Estimates, from a fitted model

For each compound: ML-estimated Poisson's ratio; ML-estimated Young's modulus [GPa]
KNbO₅H₄ = 0.29 40.0
Na₀.₈Ag₀.₂F = 0.30 59
AlTb₄N₃ = 0.22 201
FeTbS₃ = 0.29 98
Co4Sn8.9Sb3.1 = 0.27 130
WS₀.₉Se₁.₁ = 0.21 97
Mn₅Ge₂ = 0.22 143
Fe₂GaTe₂ = 0.28 55
Hf2Ti3Ge2B3 = 0.20 299
CeSiPd = 0.31 102
F2 = 0.27 8.9
AlNi₃Tb₃ = 0.35 77
Cs4H2N4Tl = 0.31 21.0
CuCdSiSe₃ = 0.33 59
Mo₄Ag₃V₉Nb₃ = 0.34 177
Ti₂AlC₀.₈₅N₀.₁₅ = 0.18 272
AlSi = 0.25 117
BiCu₂ = 0.34 88
LiCeNb4O12 (C2/c) = 0.30 155
La₀.₂Ho₂.₈TaO₇ = 0.26 209
Sb₂SrDy₂O₇ = 0.30 88
Tb₁.₆Ho₀.₄TeO₂ = 0.30 98
Co₂O₃ = 0.28 295
VTcMo = 0.31 306
Ti₂SiC = 0.21 296
ZnBaC = 0.25 79
Cu₁.₀₈Rb₀.₇₂Se = 0.30 35.6
CaCd = 0.26 49.6
CsRbSn2Br6 = 0.30 20.8
Cu3Se4O = 0.35 44.7
Bi₂AgK₂ = 0.28 22.8
Dy₂S₂.₂Se₀.₈ = 0.29 87